Fe3NiN2 (space group Pnma) by ML-r²SCAN -> reflectance at 633 nm 51.8 %
NbVPdRh (space group Pmmm) by ML-r²SCAN -> reflectance at 633 nm 64.3 %
LaYPt4Ge2 (space group P-6m2) by ML-r²SCAN -> reflectance at 633 nm 49.0 %
Cr5AlSi2 (space group I4/mcm) by ML-r²SCAN -> reflectance at 633 nm 51.5 %